Machine-learning estimates, not calculations

crystal & system & theory & result \\
\hline
Hf0.5Zr0.5O2 in hafnia's polar orthorhombic form, with Hf and Zr in alternate (001) planes & N occupying one O site paired with Y on the Hf sublattice at nearest-neighbour distance & estimated HSE06 & charge-conserving binding energy for N_O(-1) + Y_Hf(-1) → N_O–Y_Hf(-2) -0.38 eV \\
wurtzite AlN & complex of an O_N substitution and interstitial Li & surrogate HSE06 & binding energy with the Fermi level at mid-gap -0.7 eV \\